Estimates, from a fitted model

Columns: ML-estimated electron work function [electron-volts]; ML-estimated total thermal conductivity [W/(cm K)]; ML-estimated bulk modulus K [GPa]; ML-estimated Debye temperature [K]; ML-estimated energy of formation [eV atom⁻¹]
BaCaSeF: 2.79 0.10 50 260 -2.9
P₆O₅: 4.86 0.060 12 270 -1.3
Mg₀.₉₆Bi₁.₀₄Te₄Pb: 4.92 0.0068 35 170 -0.43
LaAl₀.₀₃B₅.₈₃: 2.89 1.0 170 750 -0.55
SnS₀.₂Te₀.₈: 4.67 0.011 39 190 -0.34
Pr₀.₅Ce₀.₅B₅.₈₇: 2.46 0.46 180 700 -0.54
Na₃CrSe₃: 3.93 0.011 27 220 -1.0
La₀.₉₇Gd₀.₀₃B₆.₀₉: 2.84 0.8 170 720 -0.54
Na3Ni20: 3.93 0.54 140 410 0.01
Ho₄Nb₇Mo: 3.45 0.10 100 200 -0.02
Ba₃Ge₇: 3.23 0.054 36 240 -0.55